Rough figures, taken from calculations and perturbed at random

approximate HSE06 run on 3C-carborundum (F-43m, cubic), oxygen–vacancy complex (OC–VC) finished: E_bind (energy cost of separating the pair) for O_C^+ + V_C^0 -> (O_C-V_C)^+ = 1.42 eV
approximate HSE06 run on monoclinic HfO2 (P21/c), S on O's site next to interstitial Li (remark: some electrons of S_O–Li_i(-1) may be the host's own; some electrons of Li_i(-1) may be the host's own; a level of S_O–Li_i may be missing) finished: E_bind (energy cost of separating the pair) for S_O^0 + Li_i^- -> (S_O-Li_i)^- = 0.53 eV
approximate HSE06 run on wurtzite GaN (P63mc), Mn on Ga's site next to a vacancy of N finished: E_bind (energy cost of separating the pair) for Mn_Ga^- + V_N^+ -> (Mn_Ga-V_N)^0 = 1.04 eV
approximate HSE06 run on elemental silicon, arsenic–arsenic complex (AsSi–AsSi) finished: E_bind (energy cost of separating the pair) for neutral defects = 0.42 eV